Every entry in this file is a machine-learned estimate of what the listed functional would return, not a calculated or measured result. Some random noise has been added.

With surrogate HSE06, the pair binding strength (energy by which the neutral pair lies below its separate neutral constituents) for the Se-on-Ge substitution paired with an extra vanadium atom between lattice sites at nearest-neighbour distance in germanium is 1.5 eV.
According to surrogate r2SCAN, the relaxed separation energy per unit area for an overlayer of RuAl(110) on TiC(001) (rock salt structure) with H at 0.17 monolayer coverage at the buried interface (remark: not checked against measurements) equals about 2.68 J/m².
The surrogate r2SCAN result for the bulk-to-interface transfer energy (dopant energy at the best interface site minus that in the semiconductor) of a single Pd interstitial where amorphous Dy0.9Si0.1O1.55 meets SiGe(001) (remark: an idealized interface; a learned potential made the glass) is -0.4 eV.
Next is the nearest-neighbour pair of one Fe atom in an interstitial position and one Ru atom in an interstitial position in Al2O3 (C2/m), where surrogate HSE06 puts the pair dissociation energy (energy needed to split the neutral pair into isolated neutral defects) at about 1.6 eV.
Using surrogate r2SCAN+rVV10, we find that the relaxed work of separation (cost per unit area of detaching the film, with the impurity on the more favourable face) for the V(110)/X1 oxyorthosilicate-type La2SiO5(-101) junction incorporating 12.4 atoms of B per square nanometre (remark: this method failed a lab check: a work of adhesion's change between two substrates) is about 1.22 J/m2.
At the surrogate r2SCAN level, the segregation energy (negative when the best interface site is more stable than a site inside the semiconductor) for the WGe2/Si(110) heterointerface hosting interstitial vanadium (remark: an idealized interface) is -1.3 eV.
